Neural-network predictions for known or invented materials:

ML-DFT-r2SCAN predicts that cubic Mg3ScZn2In3Pd5Au4 [F-43m] has a shear modulus of 24.5 GPa. ML-r2SCAN with HSE06's shift gives amorphous Si0.6B0.28Mg0.12O1.74 (remark: a learned potential made the glass; this method failed a lab check) an estimated Tauc gap of 7.31 eV.